Learned estimates of DFT results for materials that may not exist:

At the ML-r2SCAN+rVV10 level, amorphous Ge32Te33Se35 (remark: a learned potential made the glass) shows a formation energy of -0.07 eV per atom. At the ML-r2SCAN+rVV10 level, amorphous Hf45Si27Al28 oxide (remark: a learned potential made the glass) shows a formation energy of -3.36 eV per atom. At the ML-r²SCAN level, Mg2Ni4V3P (space group P-31m) shows a G of 58 GPa. At the ML-r²SCAN level, a film of crystalline V3NbC4 on amorphous silica (remark: a learned potential made the glass; this method failed a lab check) shows an effective work function of the metal on the dielectric of 4.26 eV. At the ML-r2SCAN on a learned potential's paths level, interstitial lithium diffusion in LiMn2Ga (space group P4/mmm) (path: the easiest) shows a migration barrier Em of 0.15 eV. At the ML-r2SCAN+rVV10 level, a neutral aluminum vacancy in Y6AlTe2S3 (space group C2/m) (Al-rich growth conditions) shows a formation energy of 1.87 eV. According to ML-r²SCAN, Ti36Ga15Fe24Pt2Au3 (space group Pmmm) has a predicted E_gap of 0.00 eV. At the ML-r²SCAN level, Ag5C3 (space group I4/mcm) shows a G of 36.3 GPa. At the ML-r²SCAN level, GeTeS (space group P2_1/c) shows a hole mass of 1.11 m_e. According to ML-r²SCAN, Te solute in Pd at 900 K has a grain-boundary segregation free energy ΔG_seg of -0.49 eV. At the ML-r2SCAN+rVV10 level, a (110)-oriented Rb4PdSbCl12 surface (space group P4/mmm) shows a workfunction of 5.76 eV. According to ML-r2SCAN+rVV10, HfZrSn2W2Se12 (space group P1) has a predicted E_gap of 0.15 eV. At the ML-r²SCAN level, amorphous Ge0.04As0.22Se0.74 (remark: a learned potential made the glass) shows a DC dielectric constant of 9.6. According to ML-r²SCAN, Ho2SiO4S (space group Pbcm) (T = 300 K) has an isotopically pure lattice thermal conductivity of 3.5 W/mK. At the ML-r²SCAN level, Sc2RuIr (space group P4/mmm) shows a formation enthalpy of -0.86 eV per atom. According to ML-r²SCAN, the (100) surface of Gd3BiO4Br4 (space group Amm2) (from the bulk band edges) has an ionization energy of 7.25 eV.